compound & symmetry & functional & result \\
\hline
F-43m ZnSe(110) on P4/nmm LaCuOSe(102) & - & ML-r2SCAN+rVV10 with HSE06 band edges & CBO (ZnSe relative to LaCuOSe) -1.0 eV \\
Ca2GeSiN4 & I-4 & ML-r2SCAN + spin-orbit coupling & hole-band spin splitting 0.0 meV \\